Sr2Zr3Ag6Sn3Pt (P4/mmm) by ML-DFT-r2SCAN => cohesion energy calculated with SO coupling 3.87 eV atom⁻¹
Co₅FeIr₆ (#71) by ML-DFT-r2SCAN => maximum ρλ over the transport axes 13.1 ×10⁻¹⁶ Ω m²
Ta12RhTi3 (Pmmm) by ML-DFT-r2SCAN => ρλ 12.3 ×10⁻¹⁶ Ω m²
Ca₈Ir₂Ga (#12) by ML-DFT-r2SCAN => highest plasma frequency ωp in any direction 2.56 eV
SrMg₂As₂ (#164), point defect O_Sr by ML-DD-RSH-CAM (remark: further charges may be stable) => (0/-) defect level below the bottom of the conduction band 1.44 eV
BaYAgTe₂S (#63) by ML-DFT-HSE06 => estimated spin-orbit-corrected direct band-gap energy 1.78 eV
Cr₄AlSi (#123) by ML-DFT-r2SCAN => stiffness coefficient c44 142.8 GPa
Cs₂HfCl₄F₂ (#12) by ML-r2SCAN+rVV10 => valence band DOS mass 4.2 mₑ
Cu₅Ge₂ (#166) by ML-DFT-r2SCAN => DOS(EF) 0.315 per eV per atom
Nb₅Ge₂ (#15) by ML-DFT-r2SCAN => DOS(EF) 0.61 per eV per atom
Mg₂Rh₅GaSn₂ (#25) by ML-DFT-r2SCAN => intensity reflection coefficient at 550 nm 51.6 %
Nb2Ir2GaSb (I-42d), Nb vacancy, in the growth that favours it most by ML-r2SCAN with HSE06 band edges (remark: further charges may be stable) => formation energy (charge -1, Fermi level at VBM) 3.85 eV
Zr₂CuIn₅ (#55) by ML-DFT-r2SCAN => mean interband ε″ (800–2500 nm) 19.6
Ca₄Rh₃Ag (#166) by ML-DFT-r2SCAN => mean interband ε″ (800–2500 nm) 36.2
C₁₂H₉Br₂IN₂Zn (#2) by ML-r2SCAN+SOC => r2SCAN+SOC band gap 1.96 eV
Sr₃Ti₂MoO₉ (#12) by ML-r2SCAN+U => stiffness coefficient c66 103.7 GPa